Machine-learning estimates, not calculations

- bcc Li(110)/orthorhombic Ca3VN3(010): estimated r²SCAN+rVV10 (remark: this method failed a lab check: work of separation) interface separation energy 0.93 J/m2
- cubic RhSi(110)/tetragonal InGaAs2(100) [zincblende (110)]: estimated r²SCAN+rVV10 (remark: this method failed a lab check: work of separation) interface separation energy 1.37 J/m2
- hexagonal SrPd5(10-10)/hexagonal Ru(10-10): estimated r²SCAN+rVV10 interface separation energy 4.23 J/m2
- fluorite-type DyH2(111)/orthorhombic RuB2(100): estimated r²SCAN+rVV10 interface separation energy 2.64 J/m2